According to an ML model of a dielectric-dependent hybrid + SOC, the interface of β-AlIn$_{x}$Ga$_{1-x}$O$_{3}$ (x = 0.5) with β-Al$_{x}$In$_{1-x}$GaO$_{3}$ (x = 0.5), coherently strained to (010)-oriented β-Ga$_{2}$O$_{3}$ (remark: this method failed a lab check) has a hole barrier from the first layer into the second of -0.25 eV.
According to an ML model of a dielectric-dependent hybrid + SOC, the interface of Ba$_{x}$Sr$_{1-x}$TiO$_{3}$ (x = 0.5) with lanthanum scandate, coherently strained to (001)-oriented NdGaO$_{3}$ (remark: this method failed a lab check) has a hole barrier from the first layer into the second of 0.18 eV.
According to an ML model of a dielectric-dependent hybrid + SOC, the interface of La$_{x}$Y$_{1-x}$LuO$_{3}$ (x = 0.5) with lanthanum scandate, coherently strained to (001)-oriented LaScO$_{3}$ (remark: this method failed a lab check) has a hole barrier from the first layer into the second of 0.43 eV.
At the ML model of a dielectric-dependent hybrid + SOC level, the interface of calcium stannate with KNb$_{x}$Sb$_{1-x}$O$_{3}$ (x = 0.5), coherently strained to (001)-oriented SrTiO$_{3}$ (remark: this method failed a lab check) shows a hole barrier from the first layer into the second of -0.24 eV.
According to an ML model of a dielectric-dependent hybrid + SOC, the interface of K$_{0.5}$Na$_{0.5}$Ta$_{0.5}$Nb$_{0.5}$O$_{3}$ with potassium niobate, coherently strained to (001)-oriented PbTiO$_{3}$ (remark: this method failed a lab check) has a hole barrier from the first layer into the second of -0.08 eV.
At the ML model of a dielectric-dependent hybrid + SOC level, the interface of barium titanate with Ba$_{0.5}$Sr$_{0.5}$Sn$_{0.25}$Ti$_{0.75}$O$_{3}$, coherently strained to (001)-oriented SrTiO$_{3}$ (remark: this method failed a lab check) shows a hole barrier from the first layer into the second of 0.37 eV.
At the ML model of a dielectric-dependent hybrid + SOC level, β-Al1.5Ga0.5O3/β-AlIn0.5Ga0.5O3 on β-Al0.5Ga1.5O3(010) (remark: this method failed a lab check) shows a hole barrier from the first layer into the second of -0.13 eV.
At the ML model of a dielectric-dependent hybrid + SOC level, the interface of β-Al$_{x}$In$_{1-x}$GaO$_{3}$ (x = 0.75) with β-(Al$_{x}$Ga$_{1-x}$)$_{2}$O$_{3}$ (x = 0.625), coherently strained to (−201)-oriented β-AlGaO$_{3}$ (remark: this method failed a lab check) shows a hole barrier from the first layer into the second of 0.43 eV.
According to an ML model of a dielectric-dependent hybrid + SOC, the interface of K$_{x}$Ag$_{1-x}$NbO$_{3}$ (x = 0.5) with sodium antimonate, coherently strained to (001)-oriented KTa$_{0.5}$Nb$_{0.5}$O$_{3}$ (remark: this method failed a lab check) has a hole barrier from the first layer into the second of 0.89 eV.
According to an ML model of a dielectric-dependent hybrid + SOC, β-Al0.75In0.25GaO3/β-Al1.25Ga0.75O3 on β-In0.25Ga1.75O3(010) (remark: this method failed a lab check) has a hole barrier from the first layer into the second of 0.08 eV.
According to an ML model of a dielectric-dependent hybrid + SOC, the interface of Sr$_{0.5}$Pb$_{0.5}$Zr$_{0.5}$Hf$_{0.5}$O$_{3}$ with strontium stannate, coherently strained to (001)-oriented LaScO$_{3}$ (remark: this method failed a lab check) has a hole barrier from the first layer into the second of 1.43 eV.
At the ML model of a dielectric-dependent hybrid + SOC level, the interface of strontium zirconate with PbHf$_{x}$Ti$_{1-x}$O$_{3}$ (x = 0.25), coherently strained to (001)-oriented LaScO$_{3}$ (remark: this method failed a lab check) shows a hole barrier from the first layer into the second of -1.48 eV.
At the ML model of a dielectric-dependent hybrid + SOC level, Y0.5Bi0.5GaO3/KTaO3 on YInO3(001) (remark: this method failed a lab check) shows a hole barrier from the first layer into the second of 0.75 eV.
According to an ML model of a dielectric-dependent hybrid + SOC, the interface of β-Al$_{x}$In$_{1-x}$GaO$_{3}$ (x = 0.75) with β-(Al$_{x}$Ga$_{1-x}$)$_{2}$O$_{3}$ (x = 0.375), coherently strained to (001)-oriented β-Al$_{0.75}$Ga$_{1.25}$O$_{3}$ (remark: this method failed a lab check) has a hole barrier from the first layer into the second of 0.07 eV.
According to an ML model of a dielectric-dependent hybrid + SOC, BaHf0.75Ti0.25O3/Ca0.5Pb0.5SnO3 on Ca0.5Pb0.5Zr0.5Hf0.5O3(001) (remark: this method failed a lab check) has a hole barrier from the first layer into the second of -0.82 eV.
At the ML model of a dielectric-dependent hybrid + SOC level, β-Al0.5In0.5GaO3/β-AlGaO3 on β-In0.25Ga1.75O3(010) (remark: this method failed a lab check) shows a hole barrier from the first layer into the second of 0.18 eV.
According to an ML model of a dielectric-dependent hybrid + SOC, the interface of La$_{0.5}$Bi$_{0.5}$Al$_{0.25}$Sc$_{0.75}$O$_{3}$ with barium titanate, coherently strained to (001)-oriented CaHfO$_{3}$ (remark: this method failed a lab check) has a hole barrier from the first layer into the second of 0.65 eV.
At the ML model of a dielectric-dependent hybrid + SOC level, the interface of Sr$_{x}$Ca$_{1-x}$TiO$_{3}$ (x = 0.5) with LaAl$_{x}$Y$_{1-x}$O$_{3}$ (x = 0.5), coherently strained to (001)-oriented SrTiO$_{3}$ (remark: this method failed a lab check) shows a hole barrier from the first layer into the second of 0.30 eV.
At the ML model of a dielectric-dependent hybrid + SOC level, the interface of β-Al$_{0.25}$In$_{0.5}$Ga$_{1.25}$O$_{3}$ with β-Al$_{x}$In$_{1-x}$GaO$_{3}$ (x = 0.5), coherently strained to (−201)-oriented β-Al$_{0.75}$Ga$_{1.25}$O$_{3}$ (remark: this method failed a lab check) shows a hole barrier from the first layer into the second of -0.03 eV.
At the ML model of a dielectric-dependent hybrid + SOC level, the interface of calcium hafnate with lanthanum gallate, coherently strained to (001)-oriented GdScO$_{3}$ (remark: this method failed a lab check) shows a hole barrier from the first layer into the second of -0.35 eV.
At the ML model of a dielectric-dependent hybrid + SOC level, the interface of β-Al$_{0.25}$In$_{0.25}$Ga$_{1.5}$O$_{3}$ with β-(Al$_{x}$Ga$_{1-x}$)$_{2}$O$_{3}$ (x = 0.25), coherently strained to (−201)-oriented β-Al$_{1.5}$Ga$_{0.5}$O$_{3}$ (remark: this method failed a lab check) shows a hole barrier from the first layer into the second of 0.22 eV.
At the ML model of a dielectric-dependent hybrid + SOC level, K0.5Ag0.5TaO3/BaTiO3 on SrTiO3(001) (remark: this method failed a lab check) shows a hole barrier from the first layer into the second of -0.08 eV.
At the ML model of a dielectric-dependent hybrid + SOC level, the interface of Ca$_{x}$Pb$_{1-x}$HfO$_{3}$ (x = 0.5) with SrZr$_{x}$Hf$_{1-x}$O$_{3}$ (x = 0.75), coherently strained to (001)-oriented SrSnO$_{3}$ (remark: this method failed a lab check) shows a hole barrier from the first layer into the second of 1.51 eV.
According to an ML model of a dielectric-dependent hybrid + SOC, the interface of lead titanate with Ba$_{x}$Pb$_{1-x}$SnO$_{3}$ (x = 0.5), coherently strained to (001)-oriented SrTiO$_{3}$ (remark: this method failed a lab check) has a hole barrier from the first layer into the second of 0.97 eV.
According to an ML model of a dielectric-dependent hybrid + SOC, the BiAl0.75Lu0.25O3/SrZrO3 interface (substrate: Ca0.5Pb0.5SnO3(001)) (remark: this method failed a lab check) has a hole barrier from the first layer into the second of 0.95 eV.
At the ML model of a dielectric-dependent hybrid + SOC level, the interface of Ba$_{x}$Ca$_{1-x}$TiO$_{3}$ (x = 0.5) with sodium antimonate, coherently strained to (001)-oriented BaZr$_{0.5}$Ti$_{0.5}$O$_{3}$ (remark: this method failed a lab check) shows a hole barrier from the first layer into the second of 0.67 eV.
According to an ML model of a dielectric-dependent hybrid + SOC, the interface of BaHf$_{x}$Sn$_{1-x}$O$_{3}$ (x = 0.25) with barium stannate, coherently strained to (001)-oriented PrScO$_{3}$ (remark: this method failed a lab check) has a hole barrier from the first layer into the second of 0.04 eV.
At the ML model of a dielectric-dependent hybrid + SOC level, the interface of β-Ga$_{2}$O$_{3}$ with β-(Al$_{x}$Ga$_{1-x}$)$_{2}$O$_{3}$ (x = 0.625), coherently strained to (−201)-oriented β-Al$_{0.5}$Ga$_{1.5}$O$_{3}$ (remark: this method failed a lab check) shows a hole barrier from the first layer into the second of 0.30 eV.
At the ML model of a dielectric-dependent hybrid + SOC level, KTa0.5Sb0.5O3/SrSn0.25Ti0.75O3 on BaTiO3(001) (remark: this method failed a lab check) shows a hole barrier from the first layer into the second of -0.51 eV.
At the ML model of a dielectric-dependent hybrid + SOC level, LaSc0.5In0.5O3/La0.5Bi0.5In0.5Y0.5O3 on Ba0.5Pb0.5TiO3(001) (remark: this method failed a lab check) shows a hole barrier from the first layer into the second of -0.81 eV.
According to an ML model of a dielectric-dependent hybrid + SOC, the interface of strontium titanate with LaGa$_{x}$Sc$_{1-x}$O$_{3}$ (x = 0.5), coherently strained to (001)-oriented SrTiO$_{3}$ (remark: this method failed a lab check) has a hole barrier from the first layer into the second of 0.35 eV.
At the ML model of a dielectric-dependent hybrid + SOC level, the interface of lanthanum scandate with lead titanate, coherently strained to (001)-oriented Ba$_{0.5}$Sr$_{0.5}$HfO$_{3}$ (remark: this method failed a lab check) shows a hole barrier from the first layer into the second of -1.05 eV.